Estimates for ideal, clean interfaces

α-Al(111)/tetragonal tantalum arsenide (001) interface
functional: ML-estimated r²SCAN+rVV10
work of separation: 4 J/m²

Pmmn TaNi3(010) on F-43m TmNiSb(110)
functional: ML-estimated r²SCAN+rVV10
remark: this method failed a lab check: work of separation
work of separation: 3.35 J/m²